Approximate values: calculated results with some random noise added.

Turning to Si0.5Ge0.5 contacted by amorphous Ti0.33(Si,Ge)0.67 (sample 2) with Ga in place of Ge at site 3 of plane 2 (neighboring atoms: 2 Ge, 2 Si), the approximate HSE06+SOC impurity segregation energy from the bulk amounts to -0.39 eV.
Note on a MoSTe/WSi2N4 van der Waals heterostructure: conduction band offset Ec(MoSTe) − Ec(WSi2N4) with approximate r2SCAN+rVV10 with HSE06 band edges is about -0.26 eV.
We report the approximate r²SCAN grain boundary segregation energy per defect for the Cu Σ5(210) grain boundary with substitutional S at the tight site as -1.70 eV.
Based on approximate HSE, the migration barrier along [0 0 1] for carbon diffusing interstitially in rutile SnO2 (P42/mnm, No. 136, q=+4) is estimated at 0.64 eV.
The energy of segregation from the silicon interior to the interface that approximate r²SCAN assigns to H (interstitial) at the boundary between the Si0.5Ge0.5 layer and the underlying Si(001) (1.69·10¹⁴ at./cm²) (remark: the alloy is an ordered stand-in) is -0.02 eV.
Density functional theory with approximate r2SCAN+rVV10 with HSE06 band edges puts the hole Schottky barrier for the Ir(100)/single-layer MoSSe (S side down) contact (remark: this method failed a lab check: a barrier's change between two contacts, against spectra) at 0.7 eV.
For ruthenium-vacancy-assisted migration of ruthenium-site magnesium in hcp Ru (P63/mmc, No. 194), we find the approximate r²SCAN migration barrier for 3D percolation to be about 2.18 eV.
Applied to Zr_Hf-C_O in ferroelectric orthorhombic HfO2 (remark: C_O–Zr_Hf(+6) has rearranged away from the named sites; the host may rearrange around C_O–Zr_Hf(+6); C_O–Zr_Hf(+6) may not be converged; the host may rearrange around C_O–Zr_Hf(+4); C_O–Zr_Hf(+4) may not be converged), approximate PBE0 gives the (6+/4+) thermodynamic transition level above the valence band edge as about 2.97 eV.
Density functional theory with approximate HSE06+SOC puts the electron Schottky barrier shift ΔφBn for a-Ti0.50(Si,Ge)0.50/Si0.5Ge0.5 (wide contact sample 7, dopant: B on Ge, plane 3, site 5, NN: 2 Ge, 2 Si) at about 0.2 eV.
The short answer is that the approximate r²SCAN upper bound on the 3D migration barrier for oxygen-vacancy-assisted migration of oxygen-site fluorine in wurtzite BeO (P63mc, No. 186, q=+1) (remark: At the highest saddle the closed shell isn't the lowest electronic state) is 5.75 eV.
In approximate r2SCAN+rVV10 with HSE06 band edges, the conduction band offset Ec(BiOCl) − Ec(SnSb2Te4) associated with a BiOCl/SnSb2Te4 van der Waals heterostructure is -0.49 eV.
The table lists the approximate HSE06+SOC valence band offset Ev(Al0.6875Ga0.3125As) − Ev(Al0.25Ga0.75As) for AlxGa1−xAs (x = 0.6875)/AlxGa1−xAs (x = 0.25) on a (001) GaAs substrate as -0.04 eV.
The approximate r2SCAN (VASP, relaxed) number for the impurity segregation energy from the bulk of substitutional As on Si site 1 (1 Ge and 3 Si neighbors) in layer 5 of the a-Ti0.33(Si,Ge)0.67/Si0.5Ge0.5 interface (sample 4) is about -0.28 eV.
